# Approximate values from a learned model (not simulated directly)

Calculations on tetragonal VNi3 (112) deposited on monoclinic Bi2Se3O10 (110), coincidence cell 2 with ML-r²SCAN+rVV10 with HSE06 band edges (remark: this method failed a lab check) yield an electron barrier of 1.56 eV.

With ML-HSE06, we obtain for LiVS2 (R3m, #160) an electronic permittivity of 9.1.

Calculations on CaAg/InGaP2 (001) with ML-r²SCAN with HSE06 band edges (remark: this method failed a lab check) yield an electron barrier of 0.44 eV.

With an ML model of a learned potential, we obtain for amorphous Ge22Si11As4Se63 a density of 3.80 g/cm³.

With ML-r²SCAN+rVV10, we obtain for amorphous (SiO2)0.883(P2O5)0.117 (remark: a learned potential made the glass) a Young's modulus of 62 GPa.

With ML-r²SCAN+rVV10, we obtain for a SrSiCl6(10-10) slab (R-3m, #166) a surface energy of 0.14 J/m².

With ML-r²SCAN+rVV10 with HSE06 band edges, we obtain for CoSi2 (110)/ML PtTe2 (remark: this method failed a lab check) an electron barrier of 0.89 eV.

With ML-r²SCAN+rVV10 with HSE06 band edges, we obtain for Pd (111)/ML BiOI (remark: this method failed a lab check) an electron barrier of -0.24 eV.

Calculations on the β-Al0.5In0.25Ga1.25O3/β-Al1.5Ga0.5O3 heterojunction, (010) orientation, at the in-plane lattice constant of β-Al0.75In0.5Ga0.75O3 with an ML model of a dielectric-dependent hybrid with spin–orbit coupling (remark: this method failed a lab check) yield a hole barrier from the first layer into the second of 0.24 eV.

With ML-r²SCAN, we obtain for the (20-3) surface of Sr3CaSi4O12 (C2) an ionization potential of 5.94 eV.

With ML-HSE06 with spin–orbit coupling, we obtain for the GaP/Zn0.9375Mg0.0625Se heterojunction, (001) orientation, at the in-plane lattice constant of GaAs (remark: this method failed a lab check) an electron barrier from the first layer into the second of 0.06 eV.

With ML-r²SCAN, we obtain for Li3SnF13 (P21/c, #14) an electronic permittivity of 2.25.